At the ML-r2SCAN level, the BeTe(001)–La3In interface shows a specific interface energy γ_i of -1.61 J m-2.
At the ML-r2SCAN level, the F-terminated diamond(001)–Rh2Ge interface shows a specific interface energy γ_i of -2.61 J m-2.
According to ML-r2SCAN, the 3C-SiC(001)–V3Rh interface has a specific interface energy γ_i of 1.95 J m-2.
According to ML-r2SCAN, V2C on BeTe(110) has a specific interface energy γ_i of 1.75 J m-2.
At the ML-r2SCAN level, the GaP(001)–Nb3Rh interface shows a specific interface energy γ_i of 0.30 J m-2.
At the ML-r2SCAN level, the ZnTe(001)–Zr5Ge3 interface shows a specific interface energy γ_i of 0.40 J m-2.
At the ML-r2SCAN level, the Si(110)–ScGe interface, with interfacial Ga shows a specific interface energy γ_i of 0.52 J m-2.
At the ML-r2SCAN level, YNi3 on SiGe(110) shows a specific interface energy γ_i of -0.37 J m-2.
At the ML-r2SCAN level, Zr3Cu4Si2 on CdTe(110) shows a specific interface energy γ_i of 0.62 J m-2.
At the ML-r2SCAN level, TiTe on AlGaSb2(110) shows a specific interface energy γ_i of 0.42 J m-2.
At the ML-r2SCAN level, the InAs(001)–Ti2Ga interface shows a specific interface energy γ_i of 0.17 J m-2.
According to ML-r2SCAN, the InP(110)–ScGe interface has a specific interface energy γ_i of -0.23 J m-2.